Calculated results with some random noise added

approximate HSE06 predicts that the Mg_Si-Mg_Si pair in 4H-SiC (remark: Mg_Si–Mg_Si can rearrange into a lower defect) has a E(-2/-3) − E_VBM of 1.57 eV.
approximate HSE06 gives F in place of one O atom next to a vacancy on the O site in rhombohedral LaAlO3 (space group R-3c) a transition level above valence band (+3/+2) of 3.47 eV.
approximate HSE06 predicts that a C atom occupying an O site paired with N in place of one O atom in β-Ga2O3 (space group C2/m) has a transition level above valence band (+3/+1) of 2.14 eV.
approximate HSE06 gives a nearest-neighbor pair of silicon replacing a scandium atom and magnesium at a scandium site in C-type Sc2O3 a +2/+1 ionization level above the VBM of 0.63 eV.
approximate r2SCAN gives the Br interstitial, q = +1 in TiO2 (space group I41/amd) (anatase) a long-range migration barrier (in all three dimensions) of 1.33 eV.
approximate HSE06 predicts that the V_C defect next to a vacant C site in diamond has a binding energy of the neutral pair of 3.97 eV.
approximate HSE06 predicts that N on O's site next to Na on Cu's site in cuprite Cu2O has a binding energy (positive if they attract) (N_O(-1) + Na_Cu(0) → N_O–Na_Cu(-1)) of -1.31 eV.
approximate HSE06 predicts that the first-neighbour pair formed by interstitial H and the Cl_O substitutional defect in monoclinic ZrO2 (space group P21/c) has a binding energy associated with Cl_O(0) + H_i(-1) → Cl_O–H_i(-1) of 0.57 eV.